Predictions of a model fitted to DFT.

Sr2ScAlO5 [P63/mmc] / ML-HSE06 / estimated energy gap: 4.29 eV
DyCdW<sub>2</sub>O<sub>8</sub> [P-1] / ML-HSE06 (remark: 4f levels left out) / estimated energy gap: 1.74 eV
Hf<sub>16</sub>NiH<sub>24</sub>N<sub>6</sub>O<sub>12</sub> [I-4m2] / ML-HSE06 / estimated energy gap: 2.64 eV
SrGeF [R-3m] / ML-HSE06 / estimated energy gap: 1.00 eV
TePb<sub>2</sub>IBr [P6<sub>3</sub>/m] / ML-DD-RSH-CAM with spin-orbit coupling / estimated energy gap: 1.81 eV
K2SO4 [Pnma] / ML-GW (G0W0 from r2SCAN) / estimated energy gap: 9.48 eV
Y<sub>3</sub>NiAlSe<sub>7</sub> [P6<sub>3</sub>] / ML-HSE06 / estimated energy gap: 2.38 eV
Sr<sub>3</sub>Cr<sub>2</sub>ZrO<sub>8</sub> [P-3m1] / ML-HSE06 / estimated energy gap: 3.40 eV
ZnF<sub>2</sub> [P4<sub>2</sub>/nmc] / ML-HSE06 / estimated energy gap: 6.20 eV
CoVF<sub>7</sub> [P2<sub>1</sub>/m] / ML-HSE06 / estimated energy gap: 3.02 eV
AsOF<sub>3</sub> [P2<sub>1</sub>/m] / ML-HSE06 / estimated energy gap: 5.91 eV
RbHg(NO<sub>3</sub>)F<sub>2</sub> [P6<sub>3</sub>/mmc] / ML-HSE06 / estimated energy gap: 4.49 eV
Sb<sub>2</sub>SeS<sub>2</sub> [P3m1] / ML-HSE06+D3 / estimated energy gap: 0.83 eV
Y2CuInS4 [Cmcm] / ML-HSE06 / estimated energy gap: 1.38 eV
CrSi<sub>3</sub> [P6<sub>2</sub>22] / ML-HSE06 / estimated energy gap: 0.58 eV
monoclinic AcF₇Sn [P2₁] / ML-HSE06 / estimated energy gap: 7.46 eV
LaO<sub>3</sub> [Pbcm] / ML-HSE06 / estimated energy gap: 2.06 eV
SrTi<sub>5</sub>V<sub>18</sub>O<sub>34</sub> [P3m1] / ML-HSE06 / estimated energy gap: 1.16 eV
BaLa<sub>9</sub>Si<sub>2</sub>O<sub>18</sub> [P-3] / ML-HSE06 / estimated energy gap: 0.13 eV
Si2Te3 [R-3c] / ML-HSE06 / estimated energy gap: 1.41 eV
RbNaAgAsS4 [P-1] / ML-HSE06 / estimated energy gap: 2.59 eV
H<sub>4</sub>C<sub>7</sub>N<sub>3</sub>O [P2<sub>1</sub>] / ML-DD-r2SCANH with spin-orbit coupling / estimated energy gap: 4.50 eV
SrScInTe<sub>4</sub> [P2<sub>1</sub>] / ML-HSE06 / estimated energy gap: 1.37 eV
SrIn<sub>2</sub>SiS<sub>4</sub> [P2/c] / ML-HSE06 / estimated energy gap: 1.90 eV